Estimates, from a fitted model

Columns: ML-estimated tensile modulus [gigapascals]; ML-estimated heat of formation [eV/atom]; ML-estimated highest phonon frequency [wavenumbers]; ML-estimated melting point T_m [K]
CoSbO4 = 270 -1.46 803 1700
Al13Cd126 = 46.3 0.00 183 570
Nb10.33Co2.67 = 164 -0.07 257 1700
Nb7V6 = 101 -0.04 255 2200
C7Zr6O2Se = 233 -1.37 948 2400
H0.58Al0.42Tc = 245 -0.23 927 1500
GdZnFe = 90 -0.22 221 1200
Sr2B5HSe10 = 32.0 -0.65 1354 830
Ti0.9P0.1 = 164 -0.37 391 1800
HfZr4SnRuC5 = 273 -0.85 653 2500
Nb1.6Mn1.4 = 221 -0.14 259 2000
YC2O2 = 94 -1.90 2067 1600
CaTa2Ti2O10 = 186 -3.27 915 1900
ZrSi3Ge2 = 179 -0.33 417 1300
Eu2TiS5 = 84 -1.92 380 1600
Y3TiNi2 = 74 -0.31 228 1200
K5AlGe2 = 18.6 -0.23 320 880
V2Ru = 283 -0.31 319 2100
Hf0.81Ti0.19B2 = 550 -1.09 855 3400
Ta0.34Ti0.66B = 474 -0.92 738 3000
Ti2CTe = 206 -0.95 598 2300
FeB1.5P0.5 = 383 -0.42 811 1800
Ho3AlC = 156 -0.55 386 1900
Ta4N3 = 435 -1.07 616 2700
Nb2Co2Pd = 246 -0.25 320 1600
TiZrVNbC4 = 447 -0.80 720 3000
Ta0.01V0.99C = 458 -0.55 611 3100
InGe1.96Si0.04 = 55 0.05 223 580
Co7.37Nb5.63 = 237 -0.18 326 1600
Al1.8Si0.2Au = 121 -0.37 325 1200
NbCrSe4 = 67 -0.82 318 1400
SiS1.7O0.3 = 36.9 -1.14 920 1100